formula & symmetry & case & functional & remark & transition level ε(+/0) measured from the VBM [eV] \\
\hline
lanthanum niobate & C2/c & W$_{Nb}$ defect & ML-HSE06 & further charges may be stable & 4.1 \\
HgSr$_3$Te$_4$ & I-42m & H$_{i}$ defect & ML-HSE06 & further charges may be stable & 1.3 \\
CsNbB$_2$O$_6$ & Pmn2$_1$ & W$_{Nb}$ defect & ML-r2SCAN with HSE06 band edges & further charges may be stable & 4.0 \\
strontium fluorochloride & P4/nmm & S$_{F}$ defect & ML-HSE06 & further charges may be stable & 2.7 \\
ordered Ba$_{1.5}$Sr$_{0.5}$ZnWO$_6$ & R3m & F$_{O}$ defect & ML-DD-RSH-CAM & further charges may be stable & 4.6 \\
ordered In$_{0.875}$Al$_{0.125}$N & F-43m & vanadium atom occupying an Al lattice site & ML-r2SCAN+rVV10 with HSE06 band edges & further charges may be stable & 1.0 \\
Ca2GeSnP4 & I-4 & P vacancy & ML-HSE06 & further charges may be stable & 0.9 \\
ordered Mg$_{0.125}$Zn$_{0.875}$O & P3m1 & C$_{O}$ defect & ML-HSE06 & further charges may be stable & 1.3 \\
InVO4 & P2/c & interstitial Li & ML-DD-RSH-CAM & further charges may be stable & 2.6 \\
ScAlCO & P6$_3$mc & Vac$_{O}$ defect & ML-r2SCAN with HSE06 band edges & further charges may be stable & 0.9 \\
LiPrSiO$_4$ & P4/mmm & O$_{i}$ defect & ML-DD-RSH-CAM & further charges may be stable; 4f levels left out & 2.0 \\
zirconia & P2$_1$/c & Ge$_{Zr}$ defect & ML-PBE0 & further charges may be stable & 0.9 \\
SrSn$_5$Te$_6$ & C2/m & Ni$_{Sr}$ defect & ML-r2SCAN with HSE06 band edges & further charges may be stable & 0.0 \\
Ca$_4$SnSe$_2$S$_3$ & Cmc2$_1$ & S$_{Se}$ defect & ML-HSE06 & further charges may be stable & 0.0 \\
Ba1 F2 O7 Ru2 Y2 & P-1 & Mn replacing Y & ML-HSE06 & further charges may be stable & 0.2 \\
sodalite-type tetracalcium trialuminate & - & F$_{O}$ defect & ML-r2SCAN with HSE06 band edges & further charges may be stable & 5.2 \\
TlScO$_4$ & C2/c & Sc$_{Tl}$ defect & ML-r2SCAN+rVV10 with HSE06 band edges & further charges may be stable & 0.6 \\
K4Ge2Si3O12 & R-3c & O vacancy & ML-HSE06 & further charges may be stable & 2.9 \\
Ba3TiS5 & I4/mcm & As on S's site & ML-DD-RSH-CAM & further charges may be stable & 1.0 \\
ordered Mg$_{0.75}$Hg$_{0.25}$O & Cmmm & F$_{O}$ defect & ML-HSE06 & further charges may be stable & 2.1 \\
YCuO$_2$ & R-3m & H$_{i}$ defect & ML-DD-RSH-CAM & further charges may be stable & 2.1 \\
LaPS & Pnma & Vac$_{S}$ defect & ML-HSE06 & further charges may be stable & 0.7 \\
In7AlP8 & F-43m & O on P's site & ML-r2SCAN+rVV10 with HSE06 band edges & further charges may be stable & 1.2 \\
CdGaSb$_3$ & Pna2$_1$ & Sb$_{Cd}$ defect & ML-r2SCAN with HSE06 band edges & further charges may be stable & 0.7 \\
scandium tantalate & Pnc2 & Zr$_{Sc}$ defect & ML-r2SCAN with HSE06 band edges & further charges may be stable & 4.8 \\
ZnMoO4 & P21/c & C on O's site & ML-r2SCAN with HSE06 band edges & further charges may be stable & 2.9 \\
Mg$_2$HfO$_4$ & C2/m & Mo$_{Hf}$ defect & ML-r2SCAN with HSE06 band edges & further charges may be stable & 2.7 \\
AgInF$_4$ & I4/mcm & Vac$_{In}$ defect & ML-r2SCAN with HSE06 band edges & further charges may be stable & 0.5 \\
K$_2$SeF$_6$ & P2$_1$/c & H$_{i}$ defect & ML-r2SCAN+rVV10 with HSE06 band edges & further charges may be stable & 2.9 \\
CuZn$_2$AlSe$_4$ & I-42m & Mg$_{Cu}$ defect & ML-HSE06 & further charges may be stable & 2.3 \\
praseodymium indate perovskite & - & Cl$_{O}$ defect & ML-r2SCAN with HSE06 band edges & further charges may be stable; 4f levels left out & 4.2 \\
KCaP$_3$O$_9$ & Pnma & Li$_{i}$ defect & ML-HSE06 & further charges may be stable & 6.2 \\